## film of fcc copper(111) on cubic potassium zinc fluoride (110)
ML-r²SCAN+rVV10 results
remark: this method failed a lab check
interface separation energy: 0.63 J/m2

## Fr2PuCl5 (Pnma)
ML-r²SCAN+rVV10 and PBEsol+U results
total (electronic + ionic) dielectric constant: 7.6

## Sn<sub>3</sub>GeO<sub>5</sub> (P2<sub>1</sub>, no. 4), point defect Rh<sub>i</sub>
an ML model of the study of a defect (r²SCAN, against HSE06's band edges) results
remark: further charges may be stable
ΔE<sub>f</sub> of the defect at midgap under optimal growth conditions for its formation: 2.47 eV

## YCoN(102) slab (P4<sub>2</sub>/mmc, no. 131)
ML-r²SCAN results
E<sub>vac</sub> − E<sub>F</sub>: 3.34 eV

## amorphous As22Si4Te64S10
an ML model of a learned potential results
specific mass: 5.14 g/cm3

## SrBe<sub>4</sub>Te<sub>5</sub> (I-4, no. 82)
ML-r²SCAN+rVV10 results
enthalpy of formation: -0.60 eV per atom

## non-crystalline aluminum boron silicon potassium oxide (Al<sub>0.49</sub>B<sub>0.26</sub>Si<sub>0.17</sub>K<sub>0.08</sub>O<sub>1.505</sub>)
ML-r²SCAN with HSE06's shift results
remark: a learned potential made the glass; this method failed a lab check
estimated Tauc optical gap: 6.44 eV

## non-crystalline silicon lanthanum yttrium scandium oxide (Si<sub>0.58</sub>La<sub>0.23</sub>Y<sub>0.1</sub>Sc<sub>0.09</sub>O<sub>1.79</sub>)
ML-r²SCAN results
remark: a learned potential made the glass
energy of formation: -3.28 eV per atom

## Re in Cu at 700 K
ML-r²SCAN results
GB segregation free energy: -0.26 eV

## Y<sub>2</sub>OPo<sub>2</sub> (Ibam, no. 72)
ML-r²SCAN+rVV10 results
hole effective mass: 0.274 m_e

## film of Cu<sub>3</sub>Au(111) on polar orthorhombic hafnia-structured hafnium oxide (100)
ML-r²SCAN+rVV10 results
remark: this method failed a lab check
work of interfacial separation per unit area: 0.88 J/m2

## W<sub>9</sub>Se<sub>6</sub>S<sub>11</sub> (C2/m, no. 12)
ML-r²SCAN results
isotopically pure average lattice thermal conductivity at 300 K (r2SCAN, BTE): 56 W/m-K

## InGa<sub>2</sub>N<sub>3</sub>(110) slab (Cmc2<sub>1</sub>, no. 36)
ML-r²SCAN results
surface energy per unit area: 1.76 J/m2

## VPt2 on GaN(10-10)
ML-r²SCAN results
interfacial energy γ: 1.79 J/m2

## amorphous Si92Ni8 oxynitride with 16% N
ML-r²SCAN results
remark: a learned potential made the glass
static relative permittivity ε<sub>r</sub>: 4.76

## KGdSe<sub>2</sub> (R-3m, no. 166)
ML-r²SCAN+rVV10 results
enthalpy of formation: -2.04 eV per atom

## NaCo3Al6Si6O21(BO3)3F (R3m), F vacancy migration, ion charge: -1, path: the easiest
ML-r²SCAN+U on a learned potential's paths results
activation barrier for hopping: 4.95 eV

## gold(100)/ML tin monoxide
ML-r²SCAN+rVV10 results
unrelaxed W<sub>sep</sub>: 1.31 J/m2

## K0.5Ag0.5NbO3/BaTiO3 on KNbO3(001)
an ML model of a dielectric-dependent hybrid + spin-orbit coupling results
remark: this method failed a lab check
hole barrier from K<sub>0.5</sub>Ag<sub>0.5</sub>NbO<sub>3</sub> into BaTiO<sub>3</sub>: 0.09 eV

## SrLa<sub>4</sub>Si<sub>3</sub>O<sub>13</sub>(130) slab (Pbam, no. 55), from the bulk band edges
ML-HSE06 results
E<sub>vac</sub> − E<sub>VBM</sub>: 6.92 eV

## film of platinum(111) on titanium monosilicide (001)
ML-r²SCAN+rVV10 results
remark: this method failed a lab check
work of interfacial separation per unit area: 4.61 J/m2

## TaRh<sub>6</sub>In<sub>5</sub>(010) slab (Cmmm, no. 65)
ML-RPBE results
ΔE_N (RPBE): 1.34 eV

## Ba8Bi5At (R-3)
ML-HSE06 results
estimated bandgap energy: 1.07 eV

## NiBe<sub>2</sub>Se<sub>3</sub>(010) slab (Imm2, no. 44), from the bulk band edges
ML-r²SCAN+rVV10 results
E<sub>vac</sub> − E<sub>VBM</sub>: 5.55 eV